Estimated by a model fitted to DFT

ML-predicted r2SCAN run on SnO2, Pd(i) [0], rutile finished: migration barrier = 0.41 eV
ML-HSE06 run on zinc-blende GaSb, interstitial C atom as a nearest neighbour of an empty Ga lattice site finished: charge-neutral pair binding energy = 2 eV
surrogate HSE06 run on w-AlN, Be_Al-Cl_i pair finished: stabilization energy of the pair in Be_Al(0) + Cl_i(+1) → Be_Al–Cl_i(+1) = 1.27 eV
surrogate HSE06 run on beta-Ga2O3, complex of As substituting for O and Sn at a site normally held by Ga at nearest-neighbour separation (remark: shallow levels aren't counted) finished: ε(+4/+2) − E_V = 1.23 eV
estimated HSE06 run on monoclinic HfO2, complex of the Be-on-Hf substitution and a single Be atom replacing Hf at nearest-neighbour separation (remark: shallow levels aren't counted) finished: 0/-1 charge-state transition energy above the VBM = 1.68 eV
ML-estimated HSE06 run on cubic diamond (C), Fe at a site normally held by C paired with Br at a site normally held by C at nearest-neighbour distance (remark: shallow levels aren't counted) finished: thermodynamic charge transition level (+2/+1) from the valence band = 1.54 eV
ML-HSE06 run on 4H-SiC, Ca on C's site next to Mo on C's site finished: binding energy (positive if they attract) (Fermi level at the conduction band's bottom) = 0.63 eV
ML-estimated HSE06 run on cubic Y2O3 (space group Ia-3), Se_O-Zr_Y pair finished: complex binding energy for total charge -1 = 0.78 eV